Machine-learning estimates for known or invented materials (not calculations).

[ML-r2SCAN] DyNiGa in P21/m: bulk modulus = 95 GPa
[ML-r2SCAN] tetragonal Ba3Sc2O5F2 in I4/mmm, #139: bulk modulus = 97 GPa